PtZrSi3 (space group P2/m) by ML-r2SCAN meta-GGA -> shear elastic modulus 73 GPa
InMgSiN3 (space group P42nm) by ML-r2SCAN meta-GGA -> compression modulus 166 GPa
Bi2Sr4O (space group I4/mmm), strontium antisite on the bismuth site by ML-HSE06 hybrid DFT (remark: further charges may be stable) -> trap level Et − Ev (0/+1) 1.1 eV
Pr2Mo4O15 (space group P-1), at 300 K by ML-r2SCAN meta-GGA -> phonon thermal conductivity of the isotopically pure crystal 1.0 W/m·K
amorphous Al59Hf39Zn2 oxide by ML-r2SCAN meta-GGA (remark: a learned potential made the glass) -> static relative permittivity εr 13
GaAsSb (Sb fraction 0.875)/In0.1875Al0.3125Ga0.5As heterostructure, (110) orientation, at the in-plane lattice constant of Al0.25Ga0.75Sb by ML-HSE06 + spin-orbit coupling (remark: this method failed a lab check) -> VBM of the first layer relative to the second layer 0.5 eV
film of amorphous DyTaO4 on GaN by ML-r2SCAN with hybrid band edges (remark: a learned potential made the glass; this method failed a lab check; 4f levels left out) -> conduction band offset (CBO, barrier for electrons) 1.6 eV
K2CuF4 (space group Cmce) by ML-r2SCAN meta-GGA -> average electron effective mass 7 m_e
amorphous germanium zinc indium oxide (Ge0.77Zn0.16In0.07O1.805) by ML-r2SCAN+rVV10 (remark: a learned potential made the glass) -> volumetric mass density 4.3 g/cc
cubic BaSnO3(110) with a cubic BaMoO3(100) overlayer by ML-r2SCAN+rVV10 (remark: this method failed a lab check) -> work of separation W_sep 2.1 J/m^2
YC6N9 (111) (space group Cmcm), from the bulk band edges by ML-r2SCAN meta-GGA -> E_vac − E_VBM 7.0 eV
a-Se-Sb-Ge (30 at.% Sb and 22 at.% Ge, balance Se) by ML-r2SCAN+rVV10 (remark: a learned potential made the glass) -> ΔEf -0.1 eV per atom
In5Mg2 (space group C2/c) by ML-r2SCAN meta-GGA -> shear elastic modulus 10 GPa
Ti5HgPt8 (space group P-6m2) by ML-r2SCAN meta-GGA -> electron-phonon resistivity at 300 K 54 μΩ-cm
HgLi8 (101) (space group I4/mmm) by ML-r2SCAN meta-GGA -> work function φ 2.9 eV
1L-arsenene/ZrSiS interface by ML-r2SCAN+rVV10 -> unrelaxed work of separation W_sep 0.3 J/m^2